Estimated by a model fitted to DFT

ML-HSE06 predicts that a defect pair of a Na substitutional on Hf and a W substitutional on Hf in monoclinic HfO$_2$ (remark: shallow levels aren't counted) has a transition level ε(-/2-) measured from the VBM of 3.6 eV.